Surrogate-model predictions

α-quartz SiO2, Cu_Si-C_i pair; ML-predicted HSE06; pair binding energy at total charge 0 4.33 eV
Si-I, nearest-neighbour configuration of a single Cr interstitial and Bi at a site normally held by Si; ML-HSE06; binding energy in the neutral charge state 0.26 eV
cubic BN, interstitial Ni adjacent to Al at a site normally held by B; ML-HSE06; binding energy (positive if they attract) (Fermi level at mid-gap) 0.17 eV
β-Ga2O3, W_Ga substitutional defect and Ge on the Ga sublattice on neighbouring sites; ML-HSE06; binding energy (positive if they attract) (Ge_Ga(+1) + W_Ga(0) → Ge_Ga–W_Ga(+1)) -0.05 eV
monoclinic HfO2 (P21/c), interstitial Li atom and Na on the Hf sublattice on neighbouring sites; ML-predicted HSE06; stabilization energy of the pair in Na_Hf(0) + Li_i(+1) → Na_Hf–Li_i(+1) 0.53 eV
2H-WSe2 (P63/mmc), Si on W's site next to Ti on W's site; ML-predicted HSE06; binding energy evaluated at the valence band's top 0.13 eV
HfZrO4 (Pc), substitutional Sc on the Zr site and S substituting for O on neighbouring sites, an ordered alloy; ML-estimated HSE06; stabilization energy of the pair in S_O(+6) + Sc_Zr(-1) → S_O–Sc_Zr(+5) 1.72 eV
wurtzite GaN, Cd at a site normally held by Ga next to Sr at a site normally held by Ga; ML-HSE06; binding energy (positive if they attract) (Cd_Ga(0) + Sr_Ga(+1) → Cd_Ga–Sr_Ga(+1)) 0.34 eV
rutile SnO2, P-on-Sn substitution in the first coordination shell of the Li_Sn substitutional defect; estimated HSE06; E_B (neutral) 3.31 eV
2H-MoS2 (P63/mmc), La on Mo's site next to La on Mo's site; surrogate HSE06; binding energy associated with La_Mo(0) + La_Mo(+1) → La_Mo–La_Mo(+1) 1 eV
zinc-blende AlAs, one P atom in place of a host Al atom as a nearest neighbour of a single Li interstitial; estimated HSE06; binding energy (positive if they attract) (P_Al(0) + Li_i(+1) → P_Al–Li_i(+1)) 0.43 eV
zinc-blende InP, single Li interstitial paired with a single La atom replacing In at nearest-neighbour distance; surrogate HSE06; binding energy (positive if they attract) (between neutral defects) 0.08 eV
tetragonal SrTiO3, Si substituting for Sr next to a vacant Sr site; estimated HSE06; pair binding energy at total charge 0 0.34 eV
bixbyite In2O3 (Ia-3), F substituting for O and Fe occupying one In site on neighbouring sites; estimated HSE06; fixed-charge binding energy for F_O(+1) + Fe_In(0) → F_O–Fe_In(+1) 0.06 eV
alpha-Al2O3, substitutional Fe on the Al site in the first coordination shell of a single Li interstitial; ML-predicted HSE06; charge-neutral pair binding energy 4.64 eV
SiGe, ordered as zinc blende (the real alloy is random), As_Si-Cu_i pair; ML-estimated HSE06; defect-pair binding energy for As_Si(+1) + Cu_i(+1) → As_Si–Cu_i(+2) -0.27 eV